Learned estimates of DFT results (not calculations)

According to ML-r²SCAN, a (10$\bar{1}$4) slab of NbW$_{11}$N$_{12}$ (R32) has a surface energy of 2.98 J/m².